Read every value below as a machine-learned estimate of what the stated method would give, not as a calculation or measurement. Some random noise has been added.

With ML-estimated HSE06, the binding energy (positive if they attract) (between neutral defects) for a defect pair of a cerium monovacancy and substitutional magnesium on the cerium site (V_Ce–Mg_Ce) in ceria (CeO2) (Fm-3m, cubic) is -0.3 eV.
If ML-estimated HSE06 is used for Nb incorporated on the N sublattice paired with Sc incorporated on the N sublattice in sinoite (Si2N2O), the resulting association energy (neutral defects, energy cost of separating the pair) is about 0.42 eV.
System: Co(0001)/Ti-terminated PbTiO₃(100) (tetragonal perovskite type) with 12.2 atoms/nm² of N between film and substrate (remark: this method failed a lab check: a work of adhesion's change between two substrates); functional: ML-estimated r2SCAN+rVV10; relaxed separation work: 0.8 J/m^2.
The ML-estimated HSE06 result for the pair binding energy (energy cost of separating the pair) for neutral defects of a Ni_i-P_B pair in zinc-blende boron arsenide is 1.22 eV.
The entry for lithium on the germanium site next to niobium on the silicon site in zinc-blende SiGe (F-43m, cubic, an ordered alloy) records the ML-estimated HSE06 pair binding energy for neutral defects (> 0 is attractive) as 3.1 eV.
With the ML-estimated HSE06 functional, the interstitial detachment energy (cost of moving the added interstitial far from the cluster, all species neutral) for the Li_i defect bound to a complex of one vacancy and three Sb on adjoining lattice sites in diamond cubic Si (Fd-3m) works out to 1.2 eV.
For the pairing energy (neutral defects, positive means attraction) for a complex of scandium at an interstitial site and a substitutional silicon impurity at the oxygen site in α-quartz germania (P3_121), the ML-estimated HSE06 value is 2.16 eV.
Turning to an interface holding 3.5e14 B atoms per square centimetre between Sn(100) and Al-terminated V₂AlC(0001) (211 MAX type) (remark: this method has passed no lab check, and failed one on pairs that react), the ML-estimated r2SCAN+rVV10 relaxed work of separation amounts to about 1.4 J/m^2.
The best-site segregation energy (interface minus semiconductor interior) for F at an interstitial site placed at the VIr-on-Si(111) interface (remark: an idealized interface), according to ML-estimated r2SCAN, is about -1.4 eV.
ML-estimated r2SCAN dopant segregation energy for substitutional Bi placed at the Cr₃Si-on-Si(100) interface (remark: an idealized interface): about -0.4 eV.
Next is the BaGe/Si(111) heterointerface hosting vanadium at an interstitial site (remark: an idealized interface), where ML-estimated r2SCAN puts the interface segregation energy (lowest-energy interface site minus semiconductor bulk site) at about -1.54 eV.
For a system consisting of a defect pair of a Zn dopant on a Hf site and an interstitial N atom in hafnon (hafnium(IV) silicate), the ML-estimated HSE06 binding energy (positive if they attract) (between neutral defects) is 2.4 eV.
Density functional theory with ML-estimated r2SCAN puts the best-site segregation energy (interface minus semiconductor interior) for an interstitial vanadium atom at the interface between Mo and Si(110) (remark: an idealized interface) at -2.5 eV.
The ML-estimated r2SCAN result for the bulk-to-interface segregation energy of substitutional Al on the Si site at the buried interface of Pt₂Si-covered Si(110) (remark: an idealized interface) is about -1.7 eV.
With the ML-estimated HSE06 functional, the complex binding energy (energy cost of separating the pair) for neutral pair from neutral constituents for the antimony–tin complex (Sb_Ge–Sn_Si) in zincblende Si0.5Ge0.5 (F-43m, chemically ordered alloy) works out to 0.7 eV.
Going by ML-estimated r2SCAN, the dopant segregation energy (best interface site relative to the semiconductor interior, negative if the interface is preferred) for interstitial Ru placed at the Zr₅Ge₃ (Mn5Si3 type)-on-Si(111) interface (remark: an idealized interface) should be -2.46 eV.
